Machine-learning estimates, not calculations

According to ML-estimated r²SCAN+rVV10, YGe(010)/RbPrSe2(0001) (remark: this method failed a lab check: work of separation) has a work of separation of 0.42 J/m².

At the ML-estimated r²SCAN+rVV10 level, Fddd SrN6(001) on Fm-3m CaSe(100) shows a work of separation of 0.45 J/m².

At the ML-estimated r²SCAN+rVV10 level, P63/mcm Hf5Si3(10-10) on I4/m Hf5Te4(110) shows a work of separation of 2.31 J/m².

According to ML-estimated r²SCAN+rVV10, Mo(100)/SrS(100) (remark: this method failed a lab check: work of separation) has a work of separation of 1.25 J/m².

According to ML-estimated r²SCAN+rVV10, Ti(10-11)/NbGa3(101) has a work of separation of 3.84 J/m².

At the ML-estimated r²SCAN+rVV10 level, AuI(001)/OsSb2(110) shows a work of separation of 0.31 J/m².

At the ML-estimated r²SCAN+rVV10 level, the Ti-terminated tetragonal perovskite-type PbTiO3(100)/CoAl(110) interface (remark: this method failed a lab check: a work of adhesion's change between two substrates) shows a work of separation of 1.95 J/m².

According to ML-estimated r²SCAN+rVV10, SnO2(110)/BiPO4(10-10) has a work of separation of 1.29 J/m².

At the ML-estimated r²SCAN+rVV10 level, LiO(10-12)/Te(10-10) shows a work of separation of 0.55 J/m².

According to ML-estimated r²SCAN+rVV10, P21/m TiS3(001) on I41/amd ZrSiO4(110) has a work of separation of 0.22 J/m².

At the ML-estimated r²SCAN+rVV10 level, the β-YF3-type YF3(001)/Ir(001) interface (remark: this method failed a lab check: a work of adhesion's change between two substrates) shows a work of separation of 0.89 J/m².

According to ML-estimated r²SCAN+rVV10, HfSi(001)/Sc2Si2O7(110) (remark: this method failed a lab check: work of separation) has a work of separation of 1.17 J/m².

At the ML-estimated r²SCAN+rVV10 level, ZrMo2(110)/LaRh2(110) shows a work of separation of 4.95 J/m².

At the ML-estimated r²SCAN+rVV10 level, P21212 Pd7Se4(010) on Pm-3m SrHg(100) shows a work of separation of 2.7 J/m².

At the ML-estimated r²SCAN+rVV10 level, Cd(0001)/ZnCl2(010) (remark: this method failed a lab check: work of separation) shows a work of separation of 0.32 J/m².

At the ML-estimated r²SCAN+rVV10 level, PtGe(101)/Ir(100) shows a work of separation of 3.91 J/m².